These notes report only estimates from a machine-learned model of what the named methods would give, not calculations or measurements. Some random noise has been added.

Going by estimated HSE06, the cluster binding energy (isolated neutral vacancy and dopants minus the neutral cluster) for the BeN2V complex in diamond-cubic Ge (Fd-3m) should be 3.82 eV.
For zinc on the Si sublattice at an interface site in the Hf₅Ge₃/SiGe (001) stack (remark: an idealized interface), the best-site segregation energy (interface minus semiconductor interior) expected from estimated r2SCAN is about -1.2 eV.
The dopant segregation energy (best interface site relative to the semiconductor interior, negative if the interface is preferred) that estimated r2SCAN assigns to an extra sodium atom between lattice sites at the junction of VN and Si (110) (remark: an idealized interface) is about -2.1 eV.
This section concerns one manganese atom in an interstitial position in the interfacial region of Ca/Si (111) (remark: an idealized interface), whose segregation energy (minimum dopant energy over interface sites minus its energy within the semiconductor) in estimated r2SCAN is -1.31 eV.
The entry for the boron interstitial at the interface of Ge (001) with an overlayer of VSi₂ (remark: an idealized interface) records the estimated r2SCAN best-site segregation energy (interface minus semiconductor interior) as about -3.2 eV.
Within the estimated HSE06 approximation, the binding energy E$_b$ for neutral defects (positive = bound) for a sulfur-vacancy complex (S$_{\mathrm{Ge}}$–V$_{\mathrm{Ge}}$) in α-germanium takes the value about 2.30 eV.
Within the estimated r²SCAN+rVV10 approximation, the relaxed film-substrate work of separation for Ag (111) bonded to MoO₂ (010) (tugarinovite structure) with 7.4e14 atoms/cm² of chlorine in between (remark: this method has passed no lab check, and failed one on pairs that react) takes the value 0.4 J/m².
System: the Ga (010)/Sr-ended SrVO₃ (001) (cubic perovskite structure) stack with carbon at 0.62 monolayer coverage between the layers (remark: not checked against measurements); functional: estimated r2SCAN; work of separation (relaxed separated slabs minus the joined interface, per unit area, with the impurity on its preferred side): 0.6 J/m².
In the estimated HSE06 description of the first-neighbour pair formed by an extra oxygen atom on the monolayer and gallium occupying one Mo site in 1L MoSe₂, the pair binding energy (neutral charge states, negative if unbound) is 1.4 eV.
For reference, the estimated HSE06 association energy for neutral defects (isolated defects minus complex) for the W_i-As_Si associate in diamond cubic Si is 0.6 eV.
